Neural-network predictions for real and hypothetical materials:

Calculations on 6H-A phase of NiBa3Sb2O9 with ML-r²SCAN yield a highest polar longitudinal frequency of 752 cm-1.

Calculations on InNaTe (space group Pnma) with ML-r2SCAN and r2SCAN+rVV10 yield a highest polar longitudinal frequency of 178 cm-1.

With ML-r²SCAN, we obtain for Cd4SeS3 (space group R3m) a highest polar longitudinal frequency of 297 cm-1.

With ML-r2SCAN and r2SCAN+rVV10, we obtain for Cd2TeSe (space group I-42d) a highest polar longitudinal frequency of 193 cm-1.

Calculations on Rb2NiSe2 (space group Cmc21) with ML-r²SCAN yield a highest polar longitudinal frequency of 274 cm-1.

With ML-r2SCAN and r2SCAN+rVV10, we obtain for H23C24SN5O6 (space group P-1) a highest polar longitudinal frequency of 3380 cm-1.

With ML-r²SCAN, we obtain for ZnAlF5 (space group Immm) a highest polar longitudinal frequency of 788 cm-1.

With ML-r2SCAN+rVV10 and r2SCAN, we obtain for BaLiAs (space group P-62m) a highest polar longitudinal frequency of 348 cm-1.